## a-(ZnO)₀.₈₄(SiO₂)₀.₁₆
ML-r2SCAN+rVV10 results
remark: a learned potential made the glass
density: 4.90 g/cm³

## a-(SiO₂)₀.₅₁₁(TiO₂)₀.₃₇₈(Nb₂O₅)₀.₁₁₁
ML-r2SCAN+rVV10 results
remark: a learned potential made the glass
density: 3.11 g/cm³

## a-(Ta₂O₅)₀.₆₂₆(SnO₂)₀.₃₇₄
ML-r2SCAN+rVV10 results
remark: a learned potential made the glass
density: 7.37 g/cm³

## amorphous Mo46Ge44B10 oxide
ML-r2SCAN+rVV10 results
remark: a learned potential made the glass
density: 4.01 g/cm³

## amorphous Ta66Sc20Zr14 oxide
ML-r2SCAN+rVV10 results
remark: a learned potential made the glass
density: 6.94 g/cm³

## a-(ZnO)₀.₅₇₅(In₂O₃)₀.₂₄₂(Ga₂O₃)₀.₀₆₅(GeO₂)₀.₁₁₈
ML-r2SCAN+rVV10 results
remark: a learned potential made the glass
density: 5.99 g/cm³

## amorphous Si51Mg27Mn22 oxide
ML-r2SCAN+rVV10 results
remark: a learned potential made the glass
density: 3.06 g/cm³

## a-Ge₁₄Te₅₈Se₂₈ (at.%)
ML-r2SCAN+rVV10 results
remark: a learned potential made the glass
density: 5.15 g/cm³